Estimates from a network trained on simulations (not simulated directly).

Sn2Cr3ZnMn6 [P31m, no. 157]
functional: ML-r2SCAN meta-GGA
ε_2 at 2 eV excluding the intraband (Drude) term: 16.4

Ga2Cr2Ca2As3C [Cm, no. 8]
functional: ML-r2SCAN meta-GGA
ε_2 at 2 eV excluding the intraband (Drude) term: 12.6

Au3Rh4SnCa8 [Cm, no. 8]
functional: ML-r2SCAN meta-GGA
ε_2 at 2 eV excluding the intraband (Drude) term: 14.1

Sr2MgCo4Ga3 [P-4m2]
functional: ML-r2SCAN meta-GGA
ε_2 at 2 eV excluding the intraband (Drude) term: 17.5